Neural-network predictions:

monoclinic Li2ZnSnS4 (lithium zinc tin sulfide) [Pc, No. 7]
functional: ML-r²SCAN
effective mass of electrons: 0.52 m0

trigonal K4Pd3Se2 (potassium palladium selenide) [P-3m1, No. 164]
functional: ML-r²SCAN
modulus of elasticity in shear: 12.9 GPa

orthorhombic TaNi3 (001)/SrP2O4 (100) [C2/m] interface
functional: ML-r²SCAN+rVV10
remark: this method failed a lab check
W_sep: 0.96 J/m²

tetragonal Sn-Rh-Ru-Li compound Sn4Rh2RuLi [I-4m2, No. 119], (114) surface
functional: ML-r²SCAN
specific surface energy: 1.03 J/m²

paraelectric tin thiohypodiphosphate
functional: ML-r²SCAN
modulus of elasticity in shear: 12.0 GPa

monoclinic Ca2PtHfO6 (calcium platinum hafnium oxide) [C2/m, No. 12], neutral vacancy on the O sublattice, O-rich limit
functional: ML-r²SCAN
formation energy: 3.48 eV

P63/mmc Ru(10-10) on R-3m NaInSe2(10-14)
functional: ML-r²SCAN+rVV10
remark: this method failed a lab check
W_sep: 2.12 J/m²

ZrCu5/3C-SiC (110) Schottky junction
functional: ML-r²SCAN
interface energy E_int: 1.80 J/m²

monoclinic ClMoO4Tb [C2/m, No. 12], (100) surface, from the bulk band edges
functional: ML-HSE
remark: 4f levels left out
ionization potential: 9.34 eV

monoclinic Br2CaTe2 [C2/m, No. 12]
functional: ML-HSE
predicted bandgap energy: 0.94 eV

Mn3Ga [P4mm]
functional: ML-r²SCAN
bare plasma frequency ωpl: 3.11 eV

tetragonal Ba4PbSe5 (barium lead selenide) [I4, No. 79], 300 K
functional: ML-r²SCAN+rVV10
κL (isotopically pure): 1.66 W/m·K

MgSiN2 (100) (β-NaFeO2 structure)/NiAl (110) interface
functional: ML-r²SCAN+rVV10 with HSE06 band edges
electron Schottky barrier: 3.16 eV

orthorhombic Ni-Zn-Al-Cu compound Ni3ZnAlCu5 [Immm, No. 71]
functional: ML-r²SCAN, quasi-harmonic to first order
average linear CTE at 300 K (r2SCAN): 13.3 ppm/K

rhombohedral N2O3SV12 [R-3m, No. 166]
functional: ML-r²SCAN
predicted bandgap energy: 0.00 eV

cubic Na3Ga3Sb4 (sodium gallium antimonide) [I-43d, No. 220], Sb-on-Na antisite defect
functional: ML-HSE
remark: further charges may be stable
trap level Et − Ev (0/−): 0.60 eV

NiAl2O4 [Imma]
functional: ML-PBEsol+U
high-frequency dielectric constant: 3.71

tetragonal Nd4OSb4Sr [I4/mmm, No. 139]
functional: ML-r²SCAN
remark: 4f levels left out
predicted bandgap energy: 0.00 eV

tetragonal Nb-Au-Pd compound NbAuPd2 [P4/mmm, No. 123]
functional: ML-r²SCAN
formation energy: -0.27 eV/atom

orthorhombic Mo-Fe-Ir compound MoFeIr4 [Cmmm, No. 65]
functional: ML-r²SCAN
bulk modulus B0: 312 GPa

hexagonal U3Ta2Pt13S13 (uranium tantalum platinum sulfide) [P6mm, No. 183]
functional: ML-r²SCAN
modulus of elasticity in shear: 38.4 GPa

a-Ta24.8Hf4.4O70.8
functional: ML-r²SCAN+rVV10
remark: a learned potential made the glass
ρ: 7.77 g/cc

crystalline MoIr on amorphous ZrO2 with 2 O/nm² between them
functional: ML-r²SCAN
remark: a learned potential made the glass
W_sep (unrelaxed): 3.13 J/m²

Sn(100) on Li2O(111) (antifluorite structure)
functional: ML-r²SCAN+rVV10
remark: this method failed a lab check
W_sep: 0.39 J/m²